a-(In2O3)0.533(Ga2O3)0.371(ZnO)0.095 / ML-r²SCAN+rVV10 (remark: a learned potential made the glass) / formation energy relative to the pure elements -1.86 eV/atom
BiSe in P-3m1, #164, (01-16) facet / ML-rev-vdW-DF2 / γ_surf 0.42 J/m2
amorphous 59HfO2·41SrO / ML-r²SCAN+rVV10 (remark: a learned potential made the glass) / density (d) 7.22 g/cm3
La4PdPt3 in Pmm2 / ML-r²SCAN / estimated energy gap 0.00 eV